Predictions of a model fitted to DFT for known or invented materials (not calculations):

| Formula | Symmetry | Method | Refractive index anisotropy (Δn) |
|---|---|---|---|
| monoclinic francium cesium tin chloride (Fr6Cs4Sn5Cl30) | P21/c | ML-r2SCAN and r2SCAN+rVV10 | 0.004 |
| rhombohedral barium magnesium iridium oxide (Ba3MgIrO6) | R-3c | ML-HSE06 | 0.147 |
| Na2O | R-3m | ML-r2SCAN and r2SCAN+rVV10 | 0.035 |
| orthorhombic barium lutetium oxide (BaLu2O4) | Pnma | ML-r2SCAN+U and HSE06 | 0.031 |
| monoclinic praseodymium zirconium chloride (PrZrCl7) | P21/c | ML-HSE06 | 0.049 |
| CaZnSi4O10 | P4/ncc | ML-r2SCAN and HSE06 | 0.011 |
| K2O | R-3m | ML-HSE06 | 0.037 |
| orthorhombic KCdAsPb2O8 | Pnma | ML-HSE06 | 0.082 |
| tetragonal tantalum iridium indium antimonide (Ta2Ir2InSb) | I-42d | ML-HSE06 | 0.009 |
| orthorhombic Ag2MnSF8 | Immm | ML-HSE06 | 0.185 |
| β-BiKS2 | - | ML-HSE06 | 0.697 |
| trigonal Cu3Ta3ScO10F4 | P3m1 | ML-HSE06 | 0.103 |
| SrSi2B2O8 | P-1 | ML-r2SCAN | 0.015 |
| orthorhombic magnesium thorium selenide (MgThSe3) | Cmcm | ML-HSE06 | 0.085 |
| hexagonal PbSrSi3O9 | P-6c2 | ML-r2SCAN | 0.022 |
| rhombohedral thorium hafnium nitride (ThHf2N4) | R-3m | ML-r2SCAN and HSE06 | 0.108 |
| tetragonal ZnSiO3 | I-4m2 | ML-HSE06 | 0.018 |
| orthorhombic ZnO5S | Pnma | ML-HSE06, on the structure from r2SCAN+rVV10, of the electrons alone, at long wavelengths | 0.061 |
| orthorhombic ZnCsOF3 | Pbam | ML-HSE06 | 0.041 |
| hexagonal bismuth tantalum oxide (BiTaO4) | P63mc | ML-r2SCAN | 0.096 |
| tetragonal beryllium manganese indium selenide (BeMn2InSe4) | I-42m | ML-HSE06 | 0.031 |
| monoclinic ordered AgSbTe1.5S0.5 | C2 | ML-r2SCAN and r2SCAN+rVV10 | 0.972 |
| CsI | P-421c | ML-r2SCAN and r2SCAN+rVV10 | 0.000 |
| orthorhombic manganese zinc antimonide (Mn2ZnSb2) | Ibam | ML-r2SCAN and r2SCAN+rVV10 | 0.207 |